Compound; Symmetry; Functional; Result
Rh₃Pd₅Sn₈Ga₃Mn₃; C2/m, no. 12; ML-r2SCAN; spin polarization at E_F -2 %
NbW₃Si₂Ag₂; P3m1, no. 156; ML-r2SCAN; reflectivity at 650 nm 54.6 %